According to ML-r2SCAN, the (201) surface of KIr(PO4)2 (space group C2/m) (from the bulk band edges) has an ionization energy of 7.08 eV.
According to ML-r2SCAN, MgRh5Au2 (space group I4/mmm) has a formation energy of -0.09 eV/atom.
At the ML-r2SCAN+rVV10 with HSE06 band edges level, Fm-3m Au(110) on I4/mmm Ca4Bi2O(001) (remark: this method failed a lab check) shows an electron barrier of 0.82 eV.
At the ML-r2SCAN level, a neutral O vacancy defect in Sr2FeOsO6 (space group P-1) (O-rich regime) shows a formation energy of 4.20 eV.
According to ML-r2SCAN, a dilute S solute in Er (space group P6/mmm) has a heat of solution from its element of -2.54 eV.
At the ML model of the study of adsorption in HSE06 (starting from r2SCAN's structures) level, Nb3InN (210) (space group Pm-3m) shows an adsorption energy of CO by HSE06 of -2.60 eV.
According to ML-r2SCAN+rVV10, the Cu(100)/single-layer WSSe (S side down) junction has a unrelaxed work of separation of 0.96 J/m².
According to ML-r2SCAN+rVV10 and HSE06, BaNd2NiO5 (space group Immm) has an electronic permittivity of 4.26.
At the ML-r2SCAN level, V15Zn2Co4Si18W15 (space group P41) shows a bulk modulus of 242 GPa.
At the ML-PBEsol level, the (221) surface of ZrMgAg2 (space group P4/mmm) shows a surface energy of 1.42 J/m2.
At the ML-r2SCAN+rVV10 with HSE06 band edges level, monolayer ZrS3 on Tl(10-10) (remark: this method failed a lab check) shows an electron barrier of 0.05 eV.
According to ML-r2SCAN+rVV10, Mo(110) [Im-3m] deposited on MoP2(010) [Cmc21] (remark: this method failed a lab check) has a work of separation of 3.46 J/m².
At the ML-TASK level, Si13H6OsO25 (space group P1) shows an estimated band gap of 2.79 eV.
At the ML-r2SCAN+rVV10 level, a-(SnO2)0.85(Al2O3)0.036(ZnO)0.073(ZrO2)0.041 (remark: a learned potential made the glass) shows a formation energy of -1.89 eV/atom.
At the ML-r2SCAN level, a-Hf26Ge50As24 (at.%) (remark: a learned potential made the glass) shows a static dielectric constant of 20.7.
According to ML-r2SCAN, Sr4AlIn5Si5 (space group R-3) has a shear modulus of 26.3 GPa.